Estimates for ideal, clean interfaces

tetragonal ZnGa2S4(100)/scheelite-type CaZnF4(001) interface; ML-predicted r2SCAN+rVV10; work of separation 0.38 J/m²